Estimated by a model fitted to DFT

* orthorhombic BaMgF4(010)/orthorhombic CaSnO3(100) interface: ML-r²SCAN+rVV10 work of separation 1.01 J m⁻²
* cubic TaIr3(100)/CaF2-type NiSi2(111) interface: ML-r²SCAN+rVV10 work of separation 4.56 J m⁻²